Estimates, from a fitted model

compound | ML-estimated energy gap [eV]
Co6Sn5Se16 (cobalt tin selenide): 0.82
Na6NdCoO6 (sodium neodymium cobalt oxide): 1.91
H42C28O12: 5.08
SrZnSnS4 (strontium zinc tin sulfide): 2.86
KInGe2Se6: 2.19
B5.4Sc0.6P (space group R-3m): 2.20
CsScS2 (cesium scandium sulfide): 3.18
YSb0.98PdPb0.02: 0.22
K0.05Cs1.95Zn5Sb4: 0.52
Ba2GdScTe5 (barium gadolinium scandium telluride): 1.06
LiO6TaY2: 4.85
LuO6SbSr2: 4.09
CdGaInTe4 (cadmium gallium indium telluride): 1.50
CuO8S3Sr3: 2.63
AgBiCoSe3 (silver bismuth cobalt selenide): 0.53
Cu0.3Ni0.7TeAu: 0.31
LiN3Sn2: 2.04
Ba0.05Cu0.95O (barium copper oxide): 1.16
AgCo3S3Se8Tb5: 1.09
SrPd3S4 (strontium palladium sulfide): 0.72
Ge2KP3: 1.47
O2SeY2: 3.69
Ga0.86B0.14N: 3.64
AgAl3P2S10: 2.98